- AlFeRuTa (No. 216): ML-r2SCAN largest piezoelectric shear constant d 2.9 pC/N
- Bi$_2$Cd$_4$O (No. 107): ML-r²SCAN+rVV10 and r²SCAN largest piezoelectric shear constant d 21 pC/N
- MgInAlF6 (P312): ML-r2SCAN largest piezoelectric shear constant d 18 pC/N
- F$_8$Rb$_3$Ta (No. 186): ML-r2SCAN largest piezoelectric shear constant d 11 pC/N
- As$_2$CrNaO$_7$ (No. 45): ML-r²SCAN+U and HSE06 largest piezoelectric shear constant d 6 pC/N
- AlMoO$_4$ (No. 109): ML-r²SCAN+U and HSE06 largest piezoelectric shear constant d 5 pC/N
- ordered Mg$_{0.2}$Zn$_{0.8}$Te (No. 156): ML-r2SCAN largest piezoelectric shear constant d 2.7 pC/N
- AlCaHO$_5$Si (No. 19): ML-r2SCAN largest piezoelectric shear constant d 1.8 pC/N
- AgBiZn2O6(O2) (P1): ML-PBEsol+U largest piezoelectric shear constant d 38 pC/N
- CdNiO$_7$P$_2$ (No. 5): ML-PBEsol+U largest piezoelectric shear constant d 17 pC/N
- AlCs$_2$F$_6$Tl (No. 5): ML-r2SCAN largest piezoelectric shear constant d 19 pC/N
- Ca$_7$Cl$_2$F$_{12}$ (No. 174): ML-r²SCAN and HSE06 largest piezoelectric shear constant d 9 pC/N
- Al$_7$Te$_{10}$ (No. 155): ML-r²SCAN+rVV10 and r²SCAN largest piezoelectric shear constant d 3.0 pC/N
- GePdTi (No. 216): ML-r2SCAN largest piezoelectric shear constant d 1.3 pC/N
- MgGaInTe2Se2 (P1): ML-r²SCAN+rVV10 and r²SCAN largest piezoelectric shear constant d 9 pC/N
- POI3 (C2): ML-r²SCAN+rVV10 and r²SCAN largest piezoelectric shear constant d 27 pC/N